Estimates for ideal, clean interfaces

formula	method	remark	interfacial work of separation [J/m^2]
F-43m AlAs(110) on Pnma LaFeO3(110)	ML-estimated r2SCAN+rVV10	-	1.56
SrTl (110)/FeRh (100) stack	ML-estimated r2SCAN+rVV10	-	2.53
Pd2B (110)/TiS3 (10-1) stack	ML-estimated r2SCAN+rVV10	this method failed a lab check: work of separation	1.11
Nb3Pt (111)/AlN (0001)A stack	ML-estimated r2SCAN+rVV10	this method failed a lab check: work of separation	3.7
PdGe (101)/ScSe (100) stack	ML-estimated r2SCAN+rVV10	-	1.53
film of Pb (001) on MoB (112) (α-MoB type)	ML-estimated r2SCAN+rVV10	this method has passed no lab check, and failed one on pairs that react	1.71
TiB (001)/RbIO3 (11-20) stack	ML-estimated r2SCAN+rVV10	this method failed a lab check: work of separation	5.88
Ni (100)/Fe3Al (111) stack	ML-estimated r2SCAN+rVV10	-	4.31
Im-3m V(110) on Imm2 Cu2GeTe3(010)	ML-estimated r2SCAN+rVV10	-	2.46
CoB (110)/ScNbO4 (11-1) stack	ML-estimated r2SCAN+rVV10	this method failed a lab check: work of separation	1.8
Pnma ZrGe(001) on Cmcm NbB(010)	ML-estimated r2SCAN+rVV10	-	3.78
DyH2 (111)/CaMg2As2 (0001) stack	ML-estimated r2SCAN+rVV10	this method failed a lab check: work of separation	0.86
Ni2Si (101)/V6Si5 (011) stack	ML-estimated r2SCAN+rVV10	-	3.93
Pm-3m VTc(100) on P-3m1 SnSe2(0001)	ML-estimated r2SCAN+rVV10	this method failed a lab check: work of separation	3.72
P63/mmc Mg(0001) on P4/mmm K2PdCl4(100)	ML-estimated r2SCAN+rVV10	this method failed a lab check: work of separation	0.46
ZrSiO4 (100)/TbPO4 (100) stack	ML-estimated r2SCAN+rVV10	-	2.1